Please note that all values here are machine-learned estimates of the indicated method's results, not actual calculations or measurements. Some random noise has been added.

At the ML-HSE06 hybrid DFT level, the incremental binding energy (separate cluster and interstitial minus the combined complex, all neutral) for the defect in diamond-cubic Ge (Fd-3m) made by adding an interstitial Al atom to a vacancy whose nearest neighbours include one Te is 4.79 eV.
Within the ML-HSE06 hybrid DFT approximation, the total binding energy (energy released on assembling the neutral cluster from isolated neutral defects) for a vacancy with three P on neighbouring lattice sites in diamond-cubic germanium (Fd3̄m, No. 227) takes the value 4.5 eV.
Method: ML-HSE06 hybrid DFT; property: binding energy of the added interstitial; structure: a single Zn interstitial bound to a complex of one vacancy and four Si on adjoining lattice sites in diamond-cubic Ge (Fd-3m) (remark: all defects neutral); value: 4.63 eV.
We report the ML-HSE06 hybrid DFT binding energy (positive if they attract) (between neutral defects) for the $\mathrm{Co_{i}}$–$\mathrm{Nb_{i}}$ complex in zincblende SiGe (an ordered alloy) as 1.32 eV.
The ML-HSE06 hybrid DFT result for the binding energy (positive if they attract) (between neutral defects) of the Si–W complex (Si_Ge–W_Ge) in α-Ge is 0.3 eV.
Density functional theory with ML-HSE06 hybrid DFT puts the pair binding energy (neutral pair from neutral constituents, energy cost of separating the pair) for a Na–Ti defect pair (Na_i–Ti_i) in Si-I at 0.77 eV.
For a substitutional Fe atom neighboring the Zr interstitial in silicon-I, the binding energy of the complex (positive = bound) for neutral defects at the ML-HSE06 hybrid DFT level of theory is about 2.13 eV.
The ML-HSE06 hybrid DFT result for the complex binding energy (positive if bound) for neutral pair from neutral constituents of Ag on Ge's site next to interstitial B in diamond-cubic Ge (Fd-3m) is 2.7 eV.
ML-HSE06 hybrid DFT predicts the binding energy Eb for neutral pair from neutral constituents (positive means attraction) for the Y–Ta complex (Y_Ge–Ta_Si) in zinc-blende Si0.5Ge0.5 (F-43m, no. 216, alloy with ordered site occupancy) to be 3.5 eV.
Using ML-HSE06 hybrid DFT, we find that the E_bind for neutral defects (positive = bound) for the silver-bromine pair (AgGe–BrSi) in zinc-blende SiGe (F-43m, chemically ordered alloy) is about 2.50 eV.
Here the binding energy (positive if they attract) (between neutral defects) for Ba on Si's site next to Ba on Si's site in diamond cubic Si (Fd-3m) is given by ML-HSE06 hybrid DFT as 2.8 eV.
For reference, the ML-HSE06 hybrid DFT binding energy Eb (isolated defects minus complex) for neutral defects for the complex formed by substitutional Zn and substitutional vanadium in Si (silicon) is about 1.76 eV.
Note that the ML-HSE06 hybrid DFT E_bind (neutral defects, > 0 is attractive) for the Co_Ge-Cr_i associate in zinc-blende Si0.5Ge0.5 (atomically ordered alloy) is about 2.0 eV.
The ML-HSE06 hybrid DFT data give the total association energy (energy released when the vacancy and all dopants come together, all species neutral) for the GaBe2V complex in α-germanium as 1.59 eV.
